Machine-learning estimates, not calculations

hafnium orthosilicate (space group I4₁/amd, no. 141), vanadium at an interstitial site adjacent to Cu at an interstitial site by estimated HSE06 hybrid DFT (remark: shallow levels aren't counted) -> transition level above valence band (+4/+3) 2.01 eV
germanium-I, C at an interstitial site adjacent to substitutional Si by estimated HSE06 hybrid DFT (remark: shallow levels aren't counted) -> transition level above valence band (+1/0) 0.04 eV
theta-aluminum oxide (space group C2/m, no. 12), Na at an interstitial site adjacent to a Ga dopant on an Al site by surrogate HSE06 hybrid DFT (remark: shallow levels aren't counted) -> transition level above valence band (+1/-1) 5.92 eV
CuAu-I ordered In₀.₅Ga₀.₅As (space group P4̄m2, no. 115), Ta dopant on an In site adjacent to a La dopant on a Ga site, alloy with ordered site occupancy by surrogate HSE06 hybrid DFT (remark: shallow levels aren't counted) -> transition level above valence band (+2/+1) 0.38 eV
4H-silicon carbide, Sn dopant on a C site adjacent to a Mo dopant on a Si site by ML-predicted HSE06 hybrid DFT (remark: shallow levels aren't counted) -> transition level above valence band (+1/0) 1.71 eV
rhombohedral LAO, Sb dopant on a La site adjacent to an Al antisite on the O site by estimated HSE06 hybrid DFT (remark: shallow levels aren't counted) -> transition level above valence band (+1/0) 3.64 eV
2H-aluminum nitride, Ti dopant on an Al site adjacent to a Ta dopant on an Al site by ML-estimated HSE06 hybrid DFT (remark: shallow levels aren't counted) -> transition level above valence band (+3/+2) 2.28 eV
bixbyite indium(III) oxide, missing In atom adjacent to a Ca dopant on an In site by surrogate HSE06 hybrid DFT (remark: shallow levels aren't counted) -> transition level above valence band (+1/0) 0.98 eV
monoclinic ZrO2 (space group P21/c), Cl on O's site next to Hf on Zr's site by ML-predicted HSE06 hybrid DFT (remark: shallow levels aren't counted) -> transition level above valence band (+1/0) 4.77 eV
rutile stannic oxide, Sb dopant on a Sn site adjacent to a Ca dopant on a Sn site by estimated HSE06 hybrid DFT (remark: shallow levels aren't counted) -> transition level above valence band (0/-1) 0.88 eV
zincblende Si₀.₅Ge₀.₅, Be at an interstitial site adjacent to a missing Ge atom, alloy with ordered site occupancy by surrogate HSE06 hybrid DFT (remark: shallow levels aren't counted) -> transition level above valence band (-1/-2) 0.91 eV
2H-WS2 (space group P63/mmc), C on S's site next to Se on S's site by estimated HSE06 hybrid DFT (remark: shallow levels aren't counted) -> transition level above valence band (0/-1) 0.57 eV